{"formula": "Ba0.5Pb0.5SnO3/LaLuO3 on Ba0.5Pb0.5SnO3(001)", "xc": "an ML model of a dielectric-dependent hybrid+SOC", "remark": "this method failed a lab check", "conduction band offset Ec(LaLuO3) − Ec(Ba0.5Pb0.5SnO3) [eV]": 3.9}
{"formula": "KNbO3/BiAlO3 heterojunction grown on SrTiO3(001)", "xc": "an ML model of a dielectric-dependent hybrid+SOC", "remark": "this method failed a lab check", "conduction band offset Ec(BiAlO3) − Ec(KNbO3) [eV]": 0.3}
{"formula": "SrHf0.5Ti0.5O3/AgTaO3 heterojunction grown on KTaO3(001)", "xc": "an ML model of a dielectric-dependent hybrid+SOC", "remark": "this method failed a lab check", "conduction band offset Ec(AgTaO3) − Ec(SrHf0.5Ti0.5O3) [eV]": -0.7}
{"formula": "SrZrO3/BiLuO3 heterojunction grown on K0.5Na0.5Ta0.75Nb0.25O3(001)", "xc": "an ML model of a dielectric-dependent hybrid+SOC", "remark": "this method failed a lab check", "conduction band offset Ec(BiLuO3) − Ec(SrZrO3) [eV]": -0.8}